Machine-learning estimates, not calculations

{"formula": "Fm-3m VN(100) on Cmcm NaAlF4(010)", "xc": "ML-predicted r2SCAN+rVV10", "remark": "this method failed a lab check: work of separation", "ideal work of separation [J/m²]": 0.27}
{"formula": "LaRhO3(001) covered by Cu3TaSe4(110)", "xc": "ML-predicted r2SCAN+rVV10", "ideal work of separation [J/m²]": 1.39}
{"formula": "OsP2(101) covered by CsBr(100)", "xc": "ML-predicted r2SCAN+rVV10", "ideal work of separation [J/m²]": 0.46}
{"formula": "cubic ZrO2(111) covered by ScRh3(111)", "xc": "ML-predicted r2SCAN+rVV10", "remark": "this method failed a lab check: work of separation", "ideal work of separation [J/m²]": 1.61}
{"formula": "RbDyO2(10-14) covered by ThNi2(10-10)", "xc": "ML-predicted r2SCAN+rVV10", "remark": "this method failed a lab check: work of separation", "ideal work of separation [J/m²]": 1.53}
{"formula": "Y2Si2O7(110) covered by Ge(111)", "xc": "ML-predicted r2SCAN+rVV10", "ideal work of separation [J/m²]": 0.81}
{"formula": "cubic CdSe(110) covered by NdAlO3(10-14)", "xc": "ML-predicted r2SCAN+rVV10", "ideal work of separation [J/m²]": 0.68}
{"formula": "CuInO2(01-12) covered by TbPO4(110)", "xc": "ML-predicted r2SCAN+rVV10", "ideal work of separation [J/m²]": 0.88}
{"formula": "TlBiS2(10-14) covered by RbSmS2(10-14)", "xc": "ML-predicted r2SCAN+rVV10", "ideal work of separation [J/m²]": 0.88}
{"formula": "P-4m2 AlInP2(112) [zincblende (110)] on F-43m HoAuSn(110)", "xc": "ML-predicted r2SCAN+rVV10", "ideal work of separation [J/m²]": 1.54}
{"formula": "CaNb2O6(010) covered by Ba2OTe(001)", "xc": "ML-predicted r2SCAN+rVV10", "ideal work of separation [J/m²]": 0.8}
{"formula": "Pb(001)/W-ended W2B(001) interface", "xc": "ML-predicted r2SCAN+rVV10", "remark": "this method has passed no lab check, and failed one on pairs that react", "ideal work of separation [J/m²]": 2.22}
{"formula": "BeTe(110) covered by ZnO(11-20)", "xc": "ML-predicted r2SCAN+rVV10", "ideal work of separation [J/m²]": 1.01}
{"formula": "ZnWO4(111) covered by InNbO4(11-1)", "xc": "ML-predicted r2SCAN+rVV10", "ideal work of separation [J/m²]": 1.16}
{"formula": "Fm-3m Cu(100) on R-3m As(0001)", "xc": "ML-predicted r2SCAN+rVV10", "ideal work of separation [J/m²]": 1.42}
{"formula": "In(001) covered by MnSb(10-11)", "xc": "ML-predicted r2SCAN+rVV10", "ideal work of separation [J/m²]": 1.41}
{"formula": "Ta2B(101) covered by MgAu(111)", "xc": "ML-predicted r2SCAN+rVV10", "ideal work of separation [J/m²]": 2.91}
{"formula": "C2/c LuNbO4(010) on I-42d SiO2(110)", "xc": "ML-predicted r2SCAN+rVV10", "ideal work of separation [J/m²]": 2.32}
{"formula": "TaSi2(0001) covered by Ta2Se(001)", "xc": "ML-predicted r2SCAN+rVV10", "ideal work of separation [J/m²]": 0.89}
{"formula": "Ir(111) covered by Nb3Sn(111)", "xc": "ML-predicted r2SCAN+rVV10", "ideal work of separation [J/m²]": 4.9}
{"formula": "I4/mcm CuAl2(211) on P63/mmc La(0001)", "xc": "ML-predicted r2SCAN+rVV10", "ideal work of separation [J/m²]": 2.56}
{"formula": "La(111) on LiGaO2(010) (β-NaFeO2 structure)", "xc": "ML-predicted r2SCAN+rVV10", "remark": "this method failed a lab check: a work of adhesion's change between two substrates", "ideal work of separation [J/m²]": 2.28}
{"formula": "Ni2Si(100) covered by Ga(001)", "xc": "ML-predicted r2SCAN+rVV10", "ideal work of separation [J/m²]": 2.8}
{"formula": "cubic PbTiO3(110) covered by AgGaS2(101)", "xc": "ML-predicted r2SCAN+rVV10", "ideal work of separation [J/m²]": 0.89}